Calculated results with some random noise added

* Si, Zn-B pair (Zn_{Si}–B_{Si}): approximate HSE pair binding energy for p-type limit, EF = Ev (> 0 is attractive) 0.65 eV
* alpha-Al2O3 (R-3c), Mg on Al's site next to Si on Al's site: approximate HSE pair binding energy for (Mg_{Al}–Si_{Al})⁺ from Mg_{Al}⁰ + Si_{Al}⁺ (> 0 is attractive) -0.08 eV
* monoclinic ZrO₂ (P2₁/c, no. 14), O-Nb pair (Oᵢ–Nb_{Zr}): approximate HSE pair binding energy for (Nb_{Zr}–Oᵢ)²⁺ from Nb_{Zr}⁺ + Oᵢ⁺ (> 0 is attractive) -0.17 eV
* hexagonal La₂O₃ (P3̄m1, no. 164), vacancy-Zr pair (V_{La}–Zr_{La}): approximate HSE (remark: the host may rearrange around Zr_La–v_La(+1); the host may rearrange around v_La(0)) pair binding energy for Fermi level at the host's own trapped hole's level (> 0 is attractive) 0.83 eV
* α-quartz SiO₂, N-N pair (N_{O}–N_{O}): approximate HSE pair binding energy for n-type limit, EF = Ec (> 0 is attractive) -0.57 eV
* GaAs, Ga-C pair (Ga_{As}–C_{As}): approximate HSE pair binding energy for p-type limit, EF = Ev (> 0 is attractive) 0.63 eV
* monoclinic HfO2 (P21/c), Ca on Hf's site next to Ca on Hf's site: approximate HSE (remark: the host may rearrange around Ca_Hf–Ca_Hf(0); the host may rearrange around Ca_Hf(0)) pair binding energy for (Ca_{Hf}–Ca_{Hf})⁰ from Ca_{Hf}⁰ + Ca_{Hf}⁰ (> 0 is attractive) -0.05 eV
* AlN, vacancy-Ge pair (V_{Al}–Ge_{Al}): approximate HSE (remark: v_Al can rearrange into a lower defect) pair binding energy for (Ge_{Al}–V_{Al})⁰ from Ge_{Al}⁺ + V_{Al}⁻ (> 0 is attractive) 0.96 eV
* InP, vacancy-Se pair (V_{In}–Se_{P}): approximate HSE (remark: Se_P–v_In(+1) can rearrange into a lower defect; Se_P–v_In can rearrange into a lower defect; v_In(0) can rearrange into a lower defect; the host may rearrange around v_In(0); v_In can rearrange into a lower defect) pair binding energy for p-type limit, EF = Ev (> 0 is attractive) 0.24 eV
* zinc-blende SiGe, P-P pair (P_{Ge}–P_{Ge}), an ordered alloy: approximate HSE (remark: P_Ge–P_Ge(0) can rearrange into a lower defect; P_Ge–P_Ge can rearrange into a lower defect) pair binding energy for (P_{Ge}–P_{Ge})⁰ from P_{Ge}⁺ + P_{Ge}⁺ + 2 e⁻ (> 0 is attractive) 0.05 eV
* wurtzite BeO (P63mc), B on Be's site next to F on O's site: approximate HSE (remark: B_Be–F_O(-3) can rearrange into a lower defect; B_Be–F_O can rearrange into a lower defect) pair binding energy for (B_{Be}–F_{O})³⁻ from B_{Be}²⁻ + F_{O}⁻ (> 0 is attractive) 2.95 eV
* HfZrO₄ (Pc, no. 7), Y-La pair (Y_{Zr}–La_{Hf}), an ordered alloy: approximate HSE (remark: the host may rearrange around La_Hf(+1)) pair binding energy for (La_{Hf}–Y_{Zr})⁰ from La_{Hf}⁺ + Y_{Zr}⁻ (> 0 is attractive) 1 eV